According to ML-r2SCAN+rVV10 with HSE06 band edges, tetragonal CuAl2(101) on an orthorhombic InS(100) substrate (remark: this method failed a lab check) has an electron barrier of 0.0 eV. According to ML-r2SCAN+rVV10 with HSE06 band edges, Pnma SrRuO3(010) on Fm-3m HgF2(100) (remark: this method failed a lab check) has an electron barrier of 0.0 eV. At the ML-r2SCAN+rVV10 with HSE06 band edges level, rhombohedral Bi(01-12) on an orthorhombic Ag2SiO3(001) substrate (remark: this method failed a lab check) shows an electron barrier of 0.6 eV. At the ML-r2SCAN+rVV10 with HSE06 band edges level, tetragonal NbPd3(001) on a LaAgOSe(001) (P4/nmm) substrate (remark: this method failed a lab check) shows an electron barrier of 0.8 eV. According to ML-r2SCAN+rVV10 with HSE06 band edges, I4/mcm Ta2Si(112) on Fd-3m Bi2Sn2O7(110) (remark: this method failed a lab check) has an electron barrier of 0.7 eV. According to ML-r2SCAN+rVV10 with HSE06 band edges, hexagonal Dy(10-10) on a cubic LaAlO3(110) substrate (remark: this method failed a lab check; 4f levels left out) has an electron barrier of 0.4 eV. At the ML-r2SCAN+rVV10 with HSE06 band edges level, cubic CoAl(110) on an orthorhombic perovskite YScO3(110) substrate (remark: this method failed a lab check) shows an electron barrier of 2.9 eV. At the ML-r2SCAN+rVV10 with HSE06 band edges level, hexagonal TaS2(0001) on a pyroxene-type BiGaO3(001) substrate (remark: this method failed a lab check) shows an electron barrier of 1.6 eV. At the ML-r2SCAN+rVV10 with HSE06 band edges level, cubic ScPd3(110) on a tetragonal InGaSb2(100) [zincblende (110)] substrate (remark: this method failed a lab check) shows an electron barrier of 0.1 eV. At the ML-r2SCAN+rVV10 with HSE06 band edges level, Cmcm ZrSi2(010) on P42/mnm MnO2(100) (remark: this method failed a lab check) shows an electron barrier of 0.2 eV. At the ML-r2SCAN+rVV10 with HSE06 band edges level, I4/mcm Hf2Si(101) on R-3m KNdS2(10-14) (remark: this method failed a lab check; 4f levels left out) shows an electron barrier of 0.4 eV. At the ML-r2SCAN+rVV10 with HSE06 band edges level, cubic Fe(110) on a layered perovskite Ca3Ti2O7(100) substrate (remark: this method failed a lab check) shows an electron barrier of 0.3 eV. According to ML-r2SCAN+rVV10 with HSE06 band edges, tetragonal TaP(001) on a monoclinic SrAl4O7(100) substrate (remark: this method failed a lab check) has an electron barrier of 1.0 eV. According to ML-r2SCAN+rVV10 with HSE06 band edges, D03 LaMg3(110) on a tetragonal TeO2(110) substrate (remark: this method failed a lab check) has an electron barrier of 1.3 eV. According to ML-r2SCAN+rVV10 with HSE06 band edges, tetragonal Mn3Ga(001) on a monoclinic Cu2SiSe3(010) substrate (remark: this method failed a lab check) has an electron barrier of 0.5 eV. At the ML-r2SCAN+rVV10 with HSE06 band edges level, Cmcm CaAg(010) on Cmc21 Ag2GeS3(100) (remark: this method failed a lab check) shows an electron barrier of 0.2 eV.